Estimates, from a fitted model

For each compound: ML-estimated longitudinal sound velocity [km/s]; ML-estimated modulus of rigidity [gigapascals]
Al₀.₁₆Cd₀.₈₄Cr₂Se₃.₈₈ 4.31 27
AuGaPd₂ 4.24 55
BBa₂DyO₅ 4.89 43
As6Ca4SrZn4 4.70 36
Ca₂Ce₃Li₂Sb₆ 3.79 28
BaMgO₆Si₂ 6.0 47
Al₈C₁₆Ge₃Hf₁₃ 6.2 140
H₂O₂Sr 4.34 20
Cu₄SbY₄ (space group #55) 4.20 31
SrLi2MnV2O8 (space group P-3) 5.7 38
tellurium tetrabromide (TeBr₄) 2.01 5.6
Ag₂F₁₂KLu₃ 4.18 29
GeO₁.₇₅S₀.₂₅ 4.79 30
Nb3CdCuP4 5.9 70
MgSi₀.₁Sn₀.₉As₂ (space group #122) 4.40 24
Nd3Al5O12 (space group Ia-3d) 7.6 100
FeTi₃ 5.9 49
Ba₀.₉₂Ga₄Sb₅.₇Sn₆.₃ 3.70 28
BaNiO₆Si₂ 5.7 44
TaZn₂.₂₅As₀.₇₅ 4.55 61
Co₃K₃O₁₂Sm₄ 5.4 48
Ca₂MgSb₂ 4.24 25
Cd₂Si₀.₄₄Sn₀.₄₉₅Mo₀.₀₅₅Bi₀.₀₁ 3.48 23
Ta3GeC2 5.5 130